Rough figures, taken from calculations and perturbed at random

## bulk 2H-WSe2, tantalum atom occupying a tungsten site paired with interstitial hydrogen
approximate HSE06 results
binding energy (positive if they attract) (Fermi level at mid-gap): 0.66 eV